A fitted model's guesses for real and hypothetical materials

Compound; Space group; System; Theory; ΔH_sol (elemental solute reference) [eV]
chromium metal; P6_3/mmc, no. 194; dilute Cu impurity; ML-DFT (r2SCAN); 0.60